A fitted model's guesses for possibly hypothetical materials.

Crystal	Symmetry	System	Theory	Remark	Result
Na2Pt2S3	R-3m, No. 166	(01-18) face	ML-r²SCAN+rVV10	-	surface energy per unit area 0.63 J m-2
Ca/β-Ga2O3(100)	-	-	ML-r²SCAN with HSE06 band edges	this method failed a lab check	n-type barrier height 0.01 eV
a-PrYO3/GaN insulator-semiconductor interface	-	-	ML-r²SCAN with hybrid band edges	a learned potential made the glass; this method failed a lab check; 4f levels left out	electron injection barrier 1.44 eV
CoRh6Al	P4/mmm, No. 123	-	ML-r2SCAN	-	bulk modulus 243 GPa
L10 MnPt(110)/orthorhombic BiF3(101) Schottky contact	-	-	ML-r²SCAN+rVV10 with HSE06 band edges	this method failed a lab check	n-type barrier height 1.67 eV
Ba7SbS5	Cmcm, No. 63	(1 0 0) face	ML-r²SCAN+rVV10	-	surface energy per unit area 0.63 J m-2
FeBrF3	P2_1, No. 4	-	ML-r²SCAN+U	-	bare plasma frequency ωpl 1.88 eV
SrIn2O4	P-42_1m, No. 113	lithium at the strontium position, in the growth that favours it most	ML-r²SCAN with HSE06 band edges	further charges may be stable	E_form (EF at midgap) 1.58 eV
amorphous Al50Fe33Ga13Ti4 oxide	-	-	ML-r²SCAN+rVV10	a learned potential made the glass	formation energy per atom (E_form) -2.73 eV atom⁻¹
TaVB4	P-43m, No. 215	-	ML-r²SCAN+rVV10	-	modulus of rigidity (G) 239 GPa
Ru2Ge3	Pbcn, No. 60	(1 1 0) face, from the bulk band edges	ML-HSE06	-	ionization potential 4.49 eV
La5Ti3N8	R-3m	-	ML-r2SCAN	-	E_form -1.54 eV atom⁻¹